Formula & Space group & Theory & Lowest bulk plasmon energy [eV] \\
\hline
yttrium silver gold silicide Y$_2$AgAu$_3$Si$_4$ & P-3m1 & ML-r²SCAN & 15 \\
MgZnGa$_{14}$ intermetallic & Cmmm & ML-r²SCAN & 14 \\
CuAs2Pd4Rh4 & C2/m & ML-r²SCAN & 19 \\
hafnium hydride HfH$_2$ & I4/mmm & ML-r²SCAN & 15 \\
NbIr$_3$Sn$_4$ intermetallic & P4/mmm & ML-r²SCAN & 17 \\
MnRh & Pmma & ML-r²SCAN & 10 \\
Zr$_2$Ag intermetallic & Pmna & ML-r²SCAN & 13 \\
lanthanum zinc phosphide La$_6$Zn$_5$P & Cmmm & ML-r²SCAN & 12 \\
Yb$_3$Li$_2$In$_9$ intermetallic & Cmmm & ML-r²SCAN & 12 \\
ScNi$_9$Al$_2$ intermetallic & P4/mmm & ML-r²SCAN & 15 \\
Rh$_3$NiBi$_2$ intermetallic & Pmc2$_1$ & ML-r²SCAN & 17 \\
Ca$_3$In$_3$Si$_{15}$Mo$_8$Ru$_2$ & P3m1 & ML-r²SCAN & 19 \\
PdCu$_6$Sn intermetallic & P-6m2 & ML-r²SCAN & 12 \\
calcium cadmium antimonide CaCd$_3$Sb$_2$ & C2/m & ML-r²SCAN & 12 \\
gallium platinum tungsten carbide Ga$_6$Pt$_2$W$_{16}$C$_5$ & I4mm & ML-r²SCAN & 23 \\
K3Mg4F12 & Im-3 & ML-r²SCAN & 2 \\
Zn$_3$Cu$_{30}$Pd$_5$Rh$_2$ intermetallic & P3 & ML-r²SCAN & 10 \\
iridium copper phosphide Ir$_8$CuP$_2$ & P321 & ML-r²SCAN & 23 \\
LuNiBC & P63/mmc & ML-r²SCAN & 17 \\
strontium iridium gallium arsenide SrIr$_2$GaAs & P4/nmm & ML-r²SCAN & 16 \\
CaRh$_6$Ge$_3$Sb & P-6m2 & ML-r²SCAN & 18 \\
manganese rhodium germanide MnRh$_2$Ge$_2$ & P4/nmm & ML-r²SCAN & 19 \\
yttrium rhodium oxide Y$_5$RhO$_5$ & C2/m & ML-r2SCAN+rVV10 & 2 \\
La$_2$HfScNi$_{12}$P$_7$ & P31m & ML-r²SCAN & 18 \\